Surrogate-model predictions

| Crystal | Symmetry | System | Functional | Remark | Result |
|---|---|---|---|---|---|
| GeO2 | P3121 | migration of interstitial Mn, α-quartz, charge +1 | ML-estimated HSE06 | - | activation energy for migration 0.46 eV |
| 2H-MoS2 | P63/mmc | B_Mo-Nb_Mo pair | surrogate HSE06 | shallow levels aren't counted | ε(-1/-2) referenced to the valence band edge 0.65 eV |
| ZrO2 | P42/nmc | interstitial Na diffusion, tetragonal, charge +1 | ML-estimated r2SCAN | - | activation energy for migration 2.03 eV |
| SiGe, ordered as zinc blende (the real alloy is random) | - | complex of manganese replacing a germanium atom and a fluorine atom at an interstitial site | surrogate HSE06 | - | defect-pair binding energy for Mn_Ge(+1) + F_i(-1) → Mn_Ge–F_i(0) 0.9 eV |
| bulk hexagonal BN | - | complex of a Li interstitial and a Mn interstitial | ML-predicted HSE06 | - | equilibrium binding energy at mid-gap -0.39 eV |
| wurtzite GaN | - | substitutional Hf on the Ga site paired with the Be_Ga substitutional defect at nearest-neighbour distance | ML-estimated HSE06 | - | binding energy (positive if they attract) (between neutral defects) 3.38 eV |
| HfZrO4 | Pc | Se on O's site next to W on Hf's site, an ordered alloy | surrogate HSE06 | shallow levels aren't counted | +4/+2 charge-state transition energy above the VBM 1.37 eV |
| BeO | - | +4 state of Hf(i), wurtzite | ML-HSE06 | - | rate-limiting migration barrier 2.9 eV |
| cubic Sc2O3 | - | nearest-neighbour pair of C occupying one O site and the C_O substitutional defect | estimated HSE06 | shallow levels aren't counted | E(-1/-2) − E_VBM 4.66 eV |
| HfO2 | Pca21 | Sn on the Hf site beside a N_O substitution | ML-HSE06 | - | defect-pair binding energy for N_O(+5) + Sn_Hf(0) → N_O–Sn_Hf(+5) 0.69 eV |
| cuprite Cu2O | - | C_i defect paired with one K atom in place of a host Cu atom at nearest-neighbour distance | estimated HSE06 | shallow levels aren't counted | location of ε(-1/-2) above the valence band edge 1.95 eV |
| litharge-type SnO | - | Ti in interstitial configuration [+3] | ML-r2SCAN | - | migration enthalpy 0.99 eV |
| bixbyite Y2O3 | - | Ca in place of one Y atom paired with Zn substituting for Y | ML-estimated HSE06 | - | binding energy (positive if they attract) (between neutral defects) 0.96 eV |
| hafnon, HfSiO4 | - | Mo on Si's site next to interstitial K | ML-predicted HSE06 | shallow levels aren't counted | -1/-2 thermodynamic level (from VBM) 6.29 eV |
| zinc-blende GaAs | F-43m | nearest-neighbour pair of K on the Ga sublattice and Si at a site normally held by As | ML-HSE06 | - | Fermi-level-dependent binding energy at mid-gap -0.03 eV |
| α-quartz SiO2 | - | Na interstitial and an interstitial K atom side by side | ML-predicted HSE06 | - | binding energy (Fermi level at the conduction band's bottom) -0.07 eV |
| diamond (C) | - | extra Fe atom between lattice sites paired with one Pt atom in place of a host C atom at nearest-neighbour distance | ML-predicted HSE06 | - | binding energy (positive if they attract) (Pt_C(-2) + Fe_i(0) → Pt_C–Fe_i(-2)) 2.94 eV |
| hexagonal La2O3 | - | S_O substitutional defect adjacent to one N atom in an interstitial position | ML-predicted HSE06 | - | binding energy with the Fermi level at mid-gap 0.53 eV |
| zinc-blende ZnTe | - | substitutional tantalum on the zinc sublattice beside substitutional bromine on the tellurium sublattice | ML-predicted HSE06 | - | binding energy of the pair in charge state +1 0.36 eV |
| Al2O3 | C2/m | vacancy-mediated Fe diffusion, θ-phase, on Al's site, paired with a vacancy of Al, charge -1 | ML-r2SCAN | - | migration barrier 2.97 eV |
| diamond cubic Si | Fd-3m | Li_i interstitial beside Br replacing a Si atom | ML-predicted HSE06 | shallow levels aren't counted | +1/0 level below the conduction band minimum 0.29 eV |
| bixbyite In2O3 | - | F replacing an O atom next to interstitial Cr | ML-estimated HSE06 | - | complex binding energy, F_O(+1) + Cr_i(0) → F_O–Cr_i(+1) 0.12 eV |
| 4H-SiC | P63mc | vanadium (V, which isn't a vacancy) on C's site next to interstitial C | ML-predicted HSE | shallow levels aren't counted | E_c − ε(+1/+2) 2.09 eV |
| rhombohedral LaAlO3 | R-3c | complex of substitutional Hf on the Al sublattice and substitutional W on the La sublattice | ML-HSE06 | shallow levels aren't counted | transition level above valence band (+1/0) 4.56 eV |
| alpha-Ge | - | 1NN complex of interstitial Ni with the Cr interstitial | ML-HSE06 | shallow levels aren't counted | +1/0 ionization level above the VBM 0.63 eV |
| beta-Ga2O3 | C2/m | Si in place of one Ga atom next to a Cr atom at an interstitial site | ML-predicted HSE06 | shallow levels aren't counted | transition level below conduction band (+3/+2) 1.69 eV |
| rhombohedral LiTaO3 | - | interstitial Na atoms, q = +1 | estimated HSE06 | - | migration barrier 1.29 eV |
| CoSi2 | - | Te on the Si site paired with a Si vacancy, fluorite-type | surrogate r2SCAN | - | long-range migration barrier 2.27 eV |
| bulk 2H-WSe2 | - | C_W-O_Se complex | ML-predicted HSE06 | shallow levels aren't counted | -1/-2 ionization level above the VBM 1.02 eV |
| zinc-blende InP | - | complex of a single B atom replacing In and the As-on-In substitution at nearest-neighbour separation | ML-predicted HSE06 | shallow levels aren't counted | thermodynamic charge transition level (+1/0) from the valence band 0.85 eV |
| zinc-blende AlAs | - | Ga interstitial in the 0 charge state | ML-predicted r2SCAN | - | activation energy for migration 1.34 eV |
| rutile SnO2 | P42/mnm | nearest-neighbor pair of an extra, interstitial lithium atom and a F_O substitution | ML-HSE06 | - | binding energy (positive if they attract) (F_O(+1) + Li_i(+1) → F_O–Li_i(+2)) -0.34 eV |